Machine-learning estimates, not calculations

Formula, Space group, System, Functional, Remark, +3/+2 thermodynamic level below the CBM [eV]
monoclinic HfO2, P21/c, Co interstitial beside Si substituting for Hf, surrogate HSE06, shallow levels aren't counted, 4.15